Y2PbN in P63/mmc; ML-r²SCAN; average volume per atom 21.5 Å3/atom